Output of a DFT surrogate for materials that may not exist (not simulated directly).

With ML-r²SCAN with HSE06 band edges, we obtain for a lithium dopant on a zinc site in Ge2O2S2Te2Zn3 (space group P-1, no. 2) (remark: further charges may be stable) an acceptor ionization energy (0/-1) of 0.12 eV.
With ML-HSE06, we obtain for a lanthanum dopant on a cadmium site in B2CdO6Si (space group R-3, no. 148) (remark: further charges may be stable) an acceptor ionization energy (0/-1) of 5.62 eV.